# Properties predicted by machine learning for possibly hypothetical materials

Q: What does ML-HSE06 + spin-orbit coupling give for a ZnₓCd₁₋ₓSe (x = 0.5)/ZnₓMg₁₋ₓSe (x = 0.1875) heterostructure, coherently strained to (110)-oriented InP (remark: this method failed a lab check)?
A: The valence-band edge of Zn₀.₅Cd₀.₅Se above that of Zn₀.₁₈₇₅Mg₀.₈₁₂₅Se is 0.68 eV.

Q: What does ML-HSE06 + spin-orbit coupling give for a MgS₁₋ₓSeₓ (x = 0.6875)/In₀.₃₇₅Al₀.₆₂₅As₀.₈₇₅Sb₀.₁₂₅ heterostructure, coherently strained to (110)-oriented InP (remark: this method failed a lab check)?
A: The valence-band edge of MgS₀.₃₁₂₅Se₀.₆₈₇₅ above that of In₀.₃₇₅Al₀.₆₂₅As₀.₈₇₅Sb₀.₁₂₅ is -1.99 eV.

Task: estimate the ML-HSE06 + spin-orbit coupling result for a ZnₓCd₁₋ₓSe (x = 0.5625)/Zn₀.₆₈₇₅Cd₀.₁₈₇₅Mg₀.₁₂₅Se heterostructure, coherently strained to (110)-oriented In₀.₁₈₇₅Ga₀.₈₁₂₅As (remark: this method failed a lab check).
Answer: valence-band edge of Zn₀.₅₆₂₅Cd₀.₄₃₇₅Se above that of Zn₀.₆₈₇₅Cd₀.₁₈₇₅Mg₀.₁₂₅Se 0.17 eV

Q: What does ML-HSE06 + spin-orbit coupling give for an Al₀.₆₈₇₅Ga₀.₃₁₂₅P₀.₆₂₅Sb₀.₃₇₅/GaAs heterostructure, coherently strained to (001)-oriented GaAs (remark: this method failed a lab check)?
A: The valence-band edge of Al₀.₆₈₇₅Ga₀.₃₁₂₅P₀.₆₂₅Sb₀.₃₇₅ above that of GaAs is 0.04 eV.

Task: estimate the ML-HSE06 + spin-orbit coupling result for a Si₁₋ₓGeₓ (x = 0.9375)/Si₁₋ₓGeₓ (x = 0.15625) heterostructure, coherently strained to (001)-oriented Si₀.₂₅Ge₀.₇₅ (remark: this method failed a lab check).
Answer: valence-band edge of Si₀.₀₆₂₅Ge₀.₉₃₇₅ above that of Si₀.₈₄₃₇₅Ge₀.₁₅₆₂₅ 0.51 eV

Q: What does ML-HSE06 + spin-orbit coupling give for In0.1875Ga0.8125As0.5625P0.4375/In0.5Ga0.5P on In0.0625Al0.9375P(001) (remark: this method failed a lab check)?
A: The valence-band edge of In₀.₁₈₇₅Ga₀.₈₁₂₅As₀.₅₆₂₅P₀.₄₃₇₅ above that of In₀.₅Ga₀.₅P is 0.31 eV.

Task: estimate the ML-HSE06 + spin-orbit coupling result for a GaAs₁₋ₓPₓ (x = 0.0625)/AlₓGa₁₋ₓP (x = 0.125) heterostructure, coherently strained to (110)-oriented Ge (remark: this method failed a lab check).
Answer: valence-band edge of GaAs₀.₉₃₇₅P₀.₀₆₂₅ above that of Al₀.₁₂₅Ga₀.₈₇₅P 0.38 eV

Task: estimate the ML-HSE06 + spin-orbit coupling result for an In₀.₃₇₅Ga₀.₆₂₅As₀.₇₅P₀.₂₅/MgSe heterostructure, coherently strained to (110)-oriented Si (remark: this method failed a lab check).
Answer: valence-band edge of In₀.₃₇₅Ga₀.₆₂₅As₀.₇₅P₀.₂₅ above that of MgSe 1.83 eV

Task: estimate the ML-HSE06 + spin-orbit coupling result for In0.75Al0.0625Ga0.1875As/GaAs on InAs(110) (remark: this method failed a lab check).
Answer: valence-band edge of In₀.₇₅Al₀.₀₆₂₅Ga₀.₁₈₇₅As above that of GaAs -0.25 eV

Q: What does ML-HSE06 + spin-orbit coupling give for Zn0.9375Mg0.0625S0.125Se0.875/In0.1875Ga0.8125As on GaAs(001) (remark: this method failed a lab check)?
A: The valence-band edge of Zn₀.₉₃₇₅Mg₀.₀₆₂₅S₀.₁₂₅Se₀.₈₇₅ above that of In₀.₁₈₇₅Ga₀.₈₁₂₅As is -1.08 eV.

Task: estimate the ML-HSE06 + spin-orbit coupling result for a CdSe/ZnS₁₋ₓTeₓ (x = 0.75) heterostructure, coherently strained to (001)-oriented GaAs (remark: this method failed a lab check).
Answer: valence-band edge of CdSe above that of ZnS₀.₂₅Te₀.₇₅ -0.69 eV

Task: estimate the ML-HSE06 + spin-orbit coupling result for an InₓGa₁₋ₓAs (x = 0.8125)/GaAs₁₋ₓSbₓ (x = 0.6875) heterostructure, coherently strained to (110)-oriented AlAs₀.₅₆₂₅Sb₀.₄₃₇₅ (remark: this method failed a lab check).
Answer: valence-band edge of In₀.₈₁₂₅Ga₀.₁₈₇₅As above that of GaAs₀.₃₁₂₅Sb₀.₆₈₇₅ -0.46 eV